{"compound": "La4Al2O9(2 0 -1) surface", "space_group": "C2/m, no. 12", "method": "ML-DFT-r2SCAN", "surface energy [J/m2]": 1.07}
{"compound": "Ca2Y3Te4F2", "space_group": "P-3m1, no. 164", "method": "ML-r²SCAN+rVV10", "predicted band gap [eV]": 0.00}
{"compound": "dicalcium aluminate (Ca2Al2O5)", "space_group": "Fmmm, no. 69", "system": "Cd_Al, at the allowed chemical potentials that minimize its formation energy", "method": "ML-r²SCAN with HSE06 band edges", "remark": "further charges may be stable", "formation energy with Fermi level in mid gap [eV]": 0.28}
{"compound": "In2SnO5", "space_group": "Cmcm", "system": "F on O's site", "method": "ML-DFT-HSE06", "remark": "further charges may be stable", "transition level above valence band (+1/0) [eV]": 2.90}